Learned estimates of DFT results for known or invented materials:

CuTe(001) on KBr(110), lattice match 3 by ML-r2SCAN+rVV10 with HSE06 band edges (remark: this method failed a lab check) -> Schottky barrier Φn 3.6 eV
Fe3V(PO4)4 (Pm) by ML-r2SCAN+U -> effective mass of holes 9 m0
CaAl2 on InP(001) by ML-DFT-r2SCAN -> energy per unit interface area -0.3 J/m²
ordered Sr0.5Ca0.5Ga0.5Al0.5 (Amm2) by ML-DFT-r2SCAN -> Drude plasma energy ħΩ_p 3.4 eV
C15H10MnO7 (C2/c) by ML-DFT-HSE06 -> predicted VBM–CBM gap 3.2 eV
Ge2TiO6 (P21/c) by ML-DFT-r2SCAN -> ε_elec from r2SCAN 3.9
NaZn(SeO4)F(130) surface (C2/c), from the bulk band edges by ML-DFT-r2SCAN -> ionization energy 8.0 eV
B0.61Si0.39O1.571N0.083 glass by ML-DFT-r2SCAN (remark: a learned potential made the glass) -> low-frequency dielectric constant 3.6
Cs2BePu3O12 (C2/m) by ML-DFT-r2SCAN -> electron effective mass m* 5 m0
GaCu2O4 (I4_1/a), single Cu ↔ Ga site swap, charge: 0 by ML-DFT-r2SCAN -> total energy change on exchanging the positions of two nearby atoms 0.9 eV
monolayer arsenene on W(111) by ML-r2SCAN+rVV10 -> unrelaxed W_sep 4.9 J/m²
BL AcAgP2Se6 by ML-r2SCAN+rVV10 (remark: this method failed a lab check) -> ideal work of separation 0.26 J/m²
monolayer InSe on Ga(010) by ML-r2SCAN+rVV10 with HSE06 band edges (remark: this method failed a lab check) -> Schottky barrier Φn 0.3 eV
a-SiO2 covered by CrTa by ML-DFT-r2SCAN (remark: a learned potential made the glass) -> rigid work of separation 2.2 J/m²
Ta4Al2C3 (P-3m1), (0001) surface by ML-BEEF-vdW, on RPBE's structures -> ΔE_ads of H* (DFT, BEEF-vdW) -0.3 eV
amorphous Nb64La36 oxide by ML-DFT-r2SCAN (remark: a learned potential made the glass) -> low-frequency dielectric constant 23